These calculated values have been blurred a little, so none is exact

monoclinic HfO2, complex of F on the O site and Sr at a Hf site
functional: approximate HSE06
remark: the host may rearrange around F_O–Sr_Hf(+1)
+1/-1 level relative to the VBM: 1.36 eV